Machine-learning estimates, not calculations

crystal & space group & case & method & result \\
\hline
GaP & F-43m & W_i [+2], zinc-blende & surrogate r2SCAN & energy barrier for diffusion (excluding formation) 1.48 eV \\
Y3Al5O12 & - & S_i in the -2 charge state, garnet & ML-predicted r2SCAN & activation energy for migration 1.21 eV \\
MgO & Fm-3m & migration of interstitial Co, rock-salt, charge +2 & ML-r2SCAN & migration energy 0.56 eV \\
La2O3 & - & interstitial Zr [+2], hexagonal & ML-predicted r2SCAN & migration barrier 1.58 eV \\
cuprite Cu2O & - & interstitial Lu [+3] & ML-predicted HSE06 & migration barrier 0.75 eV \\
NiSi2 & Fm-3m & migration of interstitial fluorine, fluorite-type & ML-r2SCAN & diffusion barrier 0.73 eV \\
hafnon, HfSiO4 & - & Ta in interstitial configuration [+3] & estimated r2SCAN & long-range migration barrier 0.61 eV \\
BAs & F-43m & +1 state of the interstitial Ta atom, zinc-blende & ML-predicted r2SCAN & activation energy for migration 2.57 eV \\
LiTaO3 & - & Be interstitial, q = +2, rhombohedral & estimated HSE06 & hopping barrier for long-range diffusion 1.02 eV \\
ZnSe & F-43m & Ru migration by the interstitial mechanism, zinc-blende, charge +1 & ML-HSE06 & energy barrier for diffusion (excluding formation) 0.65 eV \\
rock-salt ZrN & - & Ag substituting Zr and migrating via a Zr vacancy & ML-estimated r2SCAN & energy barrier for diffusion (excluding formation) 3.35 eV \\
C & Fd-3m & interstitial silver diffusion, diamond-cubic, charge +2 & estimated r2SCAN & hopping barrier for long-range diffusion 2.26 eV \\
CaF2 & Fm-3m & mobile interstitial Pt, q = 0, fluorite-type & surrogate HSE06 & migration barrier 1.11 eV \\
3C-carborundum & #216 & interstitial vanadium diffusion, q=+2 & ML-estimated HSE06 & migration barrier 2.89 eV \\
tetragonal SnO & - & interstitial vanadium diffusion, net charge +5 & ML-r²SCAN & migration barrier 1.02 eV \\
YOF & R-3m & W_Y bound to a nearest-neighbour Y vacancy carrying total charge -2, rhombohedral & estimated HSE06 & activation energy for migration 3.38 eV \\
TiC & Fm-3m & substitutional Pt on the C sublattice diffusing with a C vacancy, rock-salt & ML-predicted r2SCAN & hopping barrier for long-range diffusion 4.78 eV \\
AlAs & F-43m & interstitial Sb carrying total charge -1, zinc-blende & ML-estimated HSE06 & diffusion barrier 1.07 eV \\
TiN & Fm-3m & Sr hopping via vacancies, rock-salt, on Ti's site, paired with a vacancy of Ti & ML-r2SCAN & kinetic barrier to long-range diffusion 3.86 eV \\
BeO & P63mc & Ga migration by the interstitial mechanism, wurtzite, charge 0 & estimated HSE06 & long-range migration barrier 1.04 eV \\
bulk 2H-WSe2 & - & Ta in interstitial configuration carrying total charge +2 & ML-estimated r2SCAN & migration enthalpy 1.73 eV \\
Sc2O3 & - & Fe_i carrying total charge 0, bixbyite & ML-r2SCAN & migration enthalpy 0.86 eV \\
orthorhombic NiSi & - & Sc(Si) diffusing via V(Si) & ML-predicted r2SCAN & migration energy 1.89 eV \\
zinc-blende CdTe & - & Ar in interstitial configuration with charge 0 & ML-r2SCAN & long-range migration barrier 0.74 eV \\